Approximate values from a learned model for known or invented materials (not simulated directly):

ML-r²SCAN gives Sr2OSe in P21/c (at 300 K) an isotopically pure κ_ph of 2.72 W/(m·K). ML-r²SCAN predicts that AlLaNaSbO₆ in P2₁ (temperature: 300) has an isotope-pure κ_ph at T = 300 K, averaged over directions (BTE, r2SCAN) of 4.4 W/(m·K). ML-r²SCAN gives SnIn₂CaO₆ in R3 (absolute temperature 300 K) an isotopically pure κ_ph of 10.0 W/(m·K). ML-r²SCAN predicts that MnS₂O₆ in Pmna (absolute temperature 300 K) has an isotopically pure κ_ph of 1.90 W/(m·K). ML-r²SCAN predicts that Pr₄K₁₂AsP₇O₃₂ in P1̄ (temperature: 300) has an isotope-pure κ_ph at T = 300 K, averaged over directions (BTE, r2SCAN) of 0.67 W/(m·K). ML-r²SCAN gives TaKSi₃O₉ in P6̄c2 (absolute temperature 300 K) an isotopically pure κ_ph of 2.06 W/(m·K). ML-r²SCAN predicts that La₂GeS₅ in Imm2 (temperature: 300) has an isotope-pure κ_ph at T = 300 K, averaged over directions (BTE, r2SCAN) of 1.89 W/(m·K). ML-r2SCAN+rVV10 predicts that RuAg₂₄P₇Te₃₂ in Cm (absolute temperature 300 K) has an isotopically pure κ_ph of 0.318 W/(m·K). ML-r2SCAN+rVV10 gives NiB₂S₄ in R3m (temperature: 300) an isotope-pure κ_ph at T = 300 K, averaged over directions (BTE, r2SCAN) of 43 W/(m·K). ML-r²SCAN predicts that CdBe₇Y₂Te₉O₂ in Cmce (temperature: 300) has an isotope-pure κ_ph at T = 300 K, averaged over directions (BTE, r2SCAN) of 2.19 W/(m·K). ML-r2SCAN+rVV10 predicts that HfSc₂Na₂Se₆ in C2/m has an isotope-pure κ_ph at T = 300 K, averaged over directions (BTE, r2SCAN) of 2.53 W/(m·K). ML-r²SCAN gives MgP4Te in P21 (at 300 K) an isotopically pure κ_ph of 4.8 W/(m·K). ML-r²SCAN gives Si9O4N6 in P21 (temperature: 300) an isotope-pure κ_ph at T = 300 K, averaged over directions (BTE, r2SCAN) of 40 W/(m·K). ML-r2SCAN+rVV10 predicts that AgF in P21/m (at 300 K) has an isotopically pure κ_ph of 2.03 W/(m·K). ML-r²SCAN gives Ca₄LiSi₄N₈F in P4nc (absolute temperature 300 K) an isotopically pure κ_ph of 4.6 W/(m·K). ML-r2SCAN+rVV10 predicts that CuLiS in P6₃/mmc has an isotope-pure κ_ph at T = 300 K, averaged over directions (BTE, r2SCAN) of 2.69 W/(m·K). ML-r²SCAN gives NaYN₄H₈ in Cc (absolute temperature 300 K) an isotopically pure κ_ph of 2.04 W/(m·K). ML-r²SCAN predicts that TaAl2V2Zn2O11F2 in P-1 has an isotope-pure κ_ph at T = 300 K, averaged over directions (BTE, r2SCAN) of 6.0 W/(m·K). ML-r²SCAN gives CrCs₄O₅ in I4 an isotope-pure κ_ph at T = 300 K, averaged over directions (BTE, r2SCAN) of 0.66 W/(m·K). ML-r²SCAN predicts that Be₂PN₃ in Cmc2₁ (absolute temperature 300 K) has an isotopically pure κ_ph of 115 W/(m·K). ML-r²SCAN gives Hf14AlSe7N15 in P-1 (at 300 K) an isotopically pure κ_ph of 7.1 W/(m·K). ML-r²SCAN gives AgAs₂RhO₂F₈ in P3₂21 (temperature: 300) an isotope-pure κ_ph at T = 300 K, averaged over directions (BTE, r2SCAN) of 0.57 W/(m·K). ML-r2SCAN+rVV10 gives Zn12Ga6Sb4Te12Se3 in P-1 an isotope-pure κ_ph at T = 300 K, averaged over directions (BTE, r2SCAN) of 6.2 W/(m·K). ML-r²SCAN gives RbInTeO₃BrCl in P1̄ (temperature: 300) an isotope-pure κ_ph at T = 300 K, averaged over directions (BTE, r2SCAN) of 0.62 W/(m·K). ML-r²SCAN predicts that FeLa₃PbO₈ in Cmcm (absolute temperature 300 K) has an isotopically pure κ_ph of 3.6 W/(m·K). ML-r²SCAN gives GeSiH3 in C2/m an isotope-pure κ_ph at T = 300 K, averaged over directions (BTE, r2SCAN) of 5.2 W/(m·K). ML-r2SCAN+D4 gives AlMg₇Li₇P₈ in F4̄3m (temperature: 300) an isotope-pure κ_ph at T = 300 K, averaged over directions (BTE, r2SCAN) of 5.5 W/(m·K). ML-r²SCAN gives Zr₃Y₄O₁₂ in P1̄ (absolute temperature 300 K) an isotopically pure κ_ph of 6.3 W/(m·K). ML-r²SCAN gives Bi₄CsSe₇ in P1 (absolute temperature 300 K) an isotopically pure κ_ph of 0.39 W/(m·K). ML-r2SCAN+rVV10 predicts that Zr₃Sn₄Te₆Pb₈Se₁₂ in Cm (absolute temperature 300 K) has an isotopically pure κ_ph of 0.75 W/(m·K). ML-r2SCAN+rVV10 predicts that Sb₇AlAs₈ in F4̄3m has an isotope-pure κ_ph at T = 300 K, averaged over directions (BTE, r2SCAN) of 4.9 W/(m·K). ML-r2SCAN+rVV10 gives CdBeTe₂ in Amm2 (absolute temperature 300 K) an isotopically pure κ_ph of 5.4 W/(m·K).